# Surrogate-model predictions for known or invented materials (not calculations)

At the ML-r²SCAN+rVV10 with HSE06 band edges level, lanthanum oxyorthosilicate (100) covered by strontium zinc oxide (001) shows a hole barrier from SrZnO$_{2}$ into La$_{2}$SiO$_{5}$ of 0.63 eV.
According to an ML model of the study of a defect (r²SCAN+rVV10, against HSE06's band edges), a substitutional oxygen impurity at the hydrogen site in AlHSe (P4$_{2}$/mmc) (remark: further charges may be stable) has a formation energy of the defect with the Fermi level at mid-gap, under growth conditions that favour it of 1.33 eV.
According to ML-HSE06 with spin-orbit coupling where it matters, averaged at 300 K, over all directions, AgIn$_{3}$As$_{2}$Se$_{2}$ (P-4m2) has a ⟨m$_{h}$*⟩ (HSE06) of 0.57 m_0.
According to an ML model of a dielectric-dependent hybrid + SOC, lanthanum scandate/YLu$_{0.75}$Ga$_{0.25}$O$_{3}$, coherently strained to (001)-oriented Ba$_{0.5}$Sr$_{0.5}$TiO$_{3}$ (remark: this method failed a lab check) has a hole barrier from LaScO$_{3}$ into YGa$_{0.25}$Lu$_{0.75}$O$_{3}$ of -0.35 eV.
At the ML-r²SCAN level, As$_{3}$O$_{4}$Cl (P2$_{1}$/c) (T = 300 K) shows a monoisotopic lattice thermal conductivity of 1.08 W/m·K.
At the ML-r²SCAN+rVV10 level, Tl(0001) on N-ended MoN(11−20) (δ-MoN structure) (remark: this method failed a lab check) shows a work of interfacial separation per unit area of 0.73 J/m².
At the ML-r²SCAN+rVV10 with HSE06 band edges level, rubidium pentasulfide (001) covered by indium niobate (010) shows a hole barrier from InNbO$_{4}$ into Rb$_{2}$S$_{5}$ of -1.94 eV.
According to ML-GW (G₀W₀@r²SCAN), Ca$_{2}$WO$_{3}$F$_{4}$ (P-3m1) has an estimated band gap of 6.73 eV.
At the ML-r²SCAN level, LiSbF6 (R-3) shows a static relative permittivity of 4.90.
At the ML-r²SCAN+D4 level, the (001) face of Pr$_{3}$P$_{2}$ (C2/m) shows a surface energy of 0.92 J/m².
According to ML-r²SCAN, Mg2Pt4InGe3 (Pm) has a plasma frequency ω$_{p}$ of 4.46 eV.
At the ML-r²SCAN level, a neutral vacant fluorine site in Sc$_{7}$O$_{5}$F$_{11}$ (C2) (in the fluorine-rich limit) shows a formation energy of 6.54 eV.
According to ML-r²SCAN, Ra$_{3}$MoN$_{4}$ (Pbca) has a bulk modulus of 50.9 GPa.
According to ML-r²SCAN, NaKTlF$_{5}$ (C2/c) has a hole effective mass of 9.4 m_0.
According to ML-r²SCAN, a neutral vacant nickel site in NiCd$_{7}$ (Fm-3m) (in the nickel-rich limit) has a formation energy of -0.03 eV.
According to ML-r²SCAN on a learned potential's paths, Pr$_{\mathrm{i}}$ migration in PrY$_{3}$O$_{6}$ (Ia-3) (ion charge: 3, path: the easiest) has a migration energy of 1.14 eV.
At the ML-r²SCAN+U level, NiU$_{3}$O$_{10}$ (P-1) (T = 300 K) shows a monoisotopic lattice thermal conductivity of 4.7 W/m·K.
At the ML-HSE06 level, RaSr$_{2}$PbF$_{8}$ (P4$_{1}$) shows an electronic dielectric constant of 2.48.
At the ML-r²SCAN+rVV10 with HSE06 band edges level, R-3m SrCN2(01-12) on Cc BiScO3(010) shows a hole barrier from SrCN$_{2}$ into BiScO$_{3}$ of 0.71 eV.
At the ML-r²SCAN+rVV10 level, Ba$_{3}$Zn$_{2}$SnBi$_{2}$O$_{10}$ (P6$_{3}$/mmc) shows a formation energy of -2.09 eV per atom.
According to ML-r²SCAN+rVV10, titanium trisulfide monolayer supported on tungsten disilicide (110) has a rigid work of separation of 1.90 J/m².
At the ML-r²SCAN level, CuNiGe2B4O12 (P1) shows an electronic dielectric constant of 3.73.
At the ML-r²SCAN+rVV10 with HSE06 band edges level, the tantalum phosphide (001)/InGa$_{3}$N$_{4}$(010) [wurtzite (11-20)] interface (remark: this method failed a lab check) shows an n-type Schottky barrier of 0.18 eV.
According to ML-r²SCAN, amorphous S78Sr22 oxide (remark: a learned potential made the glass) has an estimated E$_{gap}$ (incl. tail states) of 4.16 eV.